Estimated by a model fitted to DFT

| Formula | Space group | Case | Functional | Remark | Result |
|---|---|---|---|---|---|
| alumina (Al₂O₃) | R3̄c, no. 167 | Nᵢ migration, corundum, 1- charge state | ML-estimated DFT-r2SCAN | - | migration barrier 1.68 eV |
| gallium nitride (GaN) | - | Te–Cd complex (Te(N)–Cd(Ga)) | estimated DFT-HSE06 | - | complex binding energy for Cd(Ga)⁻¹ + Te(N)⁺¹ → (Cd(Ga)–Te(N))⁰ (positive = bound) 0.66 eV |
| monoclinic zirconia | P2₁/c, no. 14 | W–Ge complex (W(Zr)–Ge(Zr)) | ML-predicted DFT-HSE06 | - | complex binding energy for neutral defects (positive = bound) 0.2 eV |
| 4H-silicon carbide | - | Mn–Si complex (Mnᵢ–Si(C)) | estimated DFT-HSE06 | - | complex binding energy for Si(C)⁰ + Mnᵢ⁺² → (Si(C)–Mnᵢ)⁺² (positive = bound) 1.03 eV |
| diamond cubic Si | Fd-3m | C on Si's site next to F on Si's site | surrogate DFT-HSE06 | - | complex binding energy for C(Si)⁰ + F(Si)⁺² → (C(Si)–F(Si))⁺² (positive = bound) 0.98 eV |
| α-quartz silica | - | Be–Al complex (Be(Si)–Al(Si)) | ML-DFT-HSE06 | - | complex binding energy for neutral defects (positive = bound) 1.42 eV |
| wurtzite AlN | P63mc | interstitial Cl next to interstitial N | ML-estimated DFT-HSE06 | shallow levels aren't counted | (+2/+1) defect level above the top of the valence band 1.4 eV |
| molybdenite (molybdenum disulfide) | P6₃/mmc, no. 194 | Ti–Be complex (Ti(Mo)–Be(Mo)) | surrogate DFT-HSE06 | - | complex binding energy for Be(Mo)⁻² + Ti(Mo)⁻¹ → (Be(Mo)–Ti(Mo))⁻³ (positive = bound) -0.34 eV |
| hafnium oxide (HfO₂) | Pca2₁, no. 29 | Pdᵢ migration, polar orthorhombic, neutral charge state | ML-DFT-HSE06 | - | migration barrier 1.11 eV |
| hafnium silicate (HfSiO₄) | I4₁/amd, no. 141 | Seᵢ migration, zircon-type, neutral charge state | ML-DFT-r2SCAN | - | migration barrier 0.41 eV |
| zinc blende Si₀.₅Ge₀.₅ | - | Ni–O complex (Niᵢ–O(Si)), ordered alloy | ML-predicted DFT-HSE06 | - | complex binding energy for O(Si)⁺¹ + Niᵢ⁰ → (O(Si)–Niᵢ)⁺¹ (positive = bound) 0.62 eV |
| gallium arsenide (GaAs) | - | N–In complex (Nᵢ–In(Ga)) | ML-estimated DFT-HSE06 | shallow levels aren't counted | (0/-1) defect level above the top of the valence band 0.74 eV |
| IGZO (InGaZnO₄) | P2/m, no. 10 | Sr–Se complex (Sr(Zn)–Se(O)), ordered alloy | ML-DFT-HSE06 | - | complex binding energy for Fermi energy at mid-gap (positive = bound) 0.02 eV |
| rutile germanium dioxide | - | H–Ta complex (Hᵢ–Ta(Ge)) | surrogate DFT-HSE06 | shallow levels aren't counted | (+2/0) defect level above the top of the valence band 3.56 eV |
| zircon-type ZrSiO₄ | - | Zr–Mn complex (Zr(Si)–Mn(Si)) | surrogate DFT-HSE06 | - | complex binding energy for Mn(Si)⁻¹ + Zr(Si)⁰ → (Mn(Si)–Zr(Si))⁻¹ (positive = bound) 0.27 eV |
| cadmium telluride (CdTe) | - | Crᵢ migration, neutral charge state | ML-DFT-r2SCAN | - | migration barrier 0.49 eV |
| ordered Hf₀.₅Zr₀.₅O₂ | Pc, no. 7 | S–La complex (S(O)–La(Zr)), ordered alloy | surrogate DFT-HSE06 | shallow levels aren't counted | (+3/+1) defect level above the top of the valence band 1.7 eV |
| gallium oxide (Ga₂O₃) | C2/m, no. 12 | diffusion of Ga-site Nb via Ga vacancies, β-phase, 1- charge state | ML-estimated DFT-r2SCAN | - | migration barrier 2.37 eV |
| bixbyite yttrium oxide | - | Cu–Hf complex (Cuᵢ–Hf(Y)) | surrogate DFT-HSE06 | - | complex binding energy for Hf(Y)⁺¹ + Cuᵢ⁺² → (Hf(Y)–Cuᵢ)⁺³ (positive = bound) -0.33 eV |
| cassiterite (tin dioxide) | - | Y–Na complex (Y(Sn)–Na(Sn)) | ML-DFT-HSE06 | - | complex binding energy for Na(Sn)⁻¹ + Y(Sn)⁻¹ → (Na(Sn)–Y(Sn))⁻² (positive = bound) 0.51 eV |
| MgO | Fm-3m | Ge migration by the vacancy mechanism, rock-salt, on Mg's site, paired with a vacancy of Mg, charge 0 | estimated DFT-HSE06 | - | migration barrier 2.64 eV |
| anatase titanium dioxide | - | C–Al complex (Cᵢ–Al(Ti)) | surrogate DFT-HSE06 | - | complex binding energy for Al(Ti)⁻¹ + Cᵢ⁺² → (Al(Ti)–Cᵢ)⁺¹ (positive = bound) 0.83 eV |
| C | Fd-3m | Mg on C's site next to interstitial vanadium (V, which isn't a vacancy) | ML-predicted DFT-HSE06 | - | complex binding energy for Mg(C)⁻¹ + vanadiumᵢ⁺¹ → (Mg(C)–vanadiumᵢ)⁰ (positive = bound) 4.92 eV |
| germanium (Ge) | - | Na–As complex (Naᵢ–As(Ge)) | ML-predicted DFT-HSE06 | - | complex binding energy for neutral defects (positive = bound) 0.11 eV |